ML estimates for materials that may not exist (not calculations).

With ML-DFT-PBEsol, we obtain for the Zr₃GaN (210) surface [Pm-3m, No. 221] a specific surface energy of 1.78 J m⁻².
With ML-DFT (r2SCAN), we obtain for the ScYO₃ (21-34) surface [R-3, No. 148] a specific surface energy of 1.35 J m⁻².
With ML-r2SCAN+rVV10, we obtain for the RbSrBiBr₆ (10-10) surface [P-31c, No. 163] a specific surface energy of 0.20 J m⁻².
Calculations on the Zr₂As (0001) surface [P6₃/mmc, No. 194] with ML-DFT-PBEsol yield a specific surface energy of 1.74 J m⁻².